Machine-learning estimates, not calculations

Crystal  Theory  Remark  Work of separation [J/m²]
hexagonal niobium gallium carbide (0001) grown on rhombohedral zinc hexafluorostannate (01-12)  surrogate r2SCAN+rVV10  this method failed a lab check: work of separation  2.65